Estimated by a model fitted to DFT

compound & symmetry & case & method & result \\
\hline
silicon & - & complex of beryllium substituting for silicon and beryllium replacing a silicon atom & estimated HSE06 & defect-pair binding energy for Be_Si(-2) + Be_Si(-2) → Be_Si–Be_Si(-4) -2.07 eV \\
anatase TiO2 & - & substitutional Te on the O site immediately neighbouring Nb on the Ti sublattice & ML-estimated HSE06 & binding energy with pair and constituents neutral -0.01 eV \\
baddeleyite (ZrO2) & - & aluminum at a zirconium site paired with indium replacing a zirconium atom & ML-estimated HSE06 & binding energy associated with Al_Zr(+1) + In_Zr(0) → Al_Zr–In_Zr(+1) 1.46 eV \\
InGaZnO4 & P2/m & In_Zn substitutional defect as a nearest neighbour of a vacancy left by a missing Ga atom, an ordered alloy & ML-estimated HSE06 & fixed-charge binding energy (q = +1) 0.35 eV \\
zinc-blende InP & F-43m & Si on In's site next to interstitial N & ML-HSE06 & binding energy associated with Si_In(+1) + N_i(+1) → Si_In–N_i(+2) 0.09 eV \\
α-Al2O3 & - & Li_Al substitutional defect with the H interstitial as its nearest neighbour & ML-estimated HSE06 & binding energy for Li_Al(-1) + H_i(+1) → Li_Al–H_i(0) 1.39 eV \\
monoclinic HfO2 & - & vacancy on the O site paired with a Na atom at an interstitial site & surrogate HSE06 & fixed-charge binding energy (q = -1) 1.49 eV \\
hexagonal GaN & - & Na_i interstitial beside substitutional Hf on the Ga sublattice & ML-estimated HSE06 & binding energy (positive if they attract) (Hf_Ga(+1) + Na_i(+1) → Hf_Ga–Na_i(+2)) -0.38 eV \\